Estimated by a model fitted to DFT

{"compound": "CuZn(110) on Hf-ended SrHfO3(101) (orthorhombic perovskite structure)", "method": "surrogate r²SCAN+rVV10", "remark": "this method failed a lab check: a work of adhesion's change between two substrates", "reversible work per unit area to separate the interface into two free surfaces [J m⁻²]": 1.12}